Estimates for ideal, clean interfaces

Compound & Functional & Remark & Ideal work of separation [J/m2] \\
\hline
I4/mmm K2MgH4(001) on R-3m TlBiS2(01-12) & ML-estimated r²SCAN+rVV10 & - & 0.26 \\
CoGe(110) grown on ZrB$_{2}$(10$\bar{1}$1) & ML-estimated r²SCAN+rVV10 & - & 3.73 \\
Sb$_{2}$Te$_{2}$Se(0001) grown on La$_{2}$O$_{2}$S(0001) & ML-estimated r²SCAN+rVV10 & - & 0.36 \\
InS(101) grown on PbSe(110) & ML-estimated r²SCAN+rVV10 & - & 0.5 \\
PdCoO$_{2}$(0001) grown on MnAs(10$\bar{1}$0) & ML-estimated r²SCAN+rVV10 & - & 3.18 \\
In(101) grown on Ca(100) & ML-estimated r²SCAN+rVV10 & - & 1.55 \\
Pt(110) grown on trigonal SiO$_{2}$(10$\bar{1}$1) & ML-estimated r²SCAN+rVV10 & this method failed a lab check: work of separation & 2.06 \\
P63/mmc Ru(10-10) on Fm-3m KI(110) & ML-estimated r²SCAN+rVV10 & this method failed a lab check: work of separation & 0.82 \\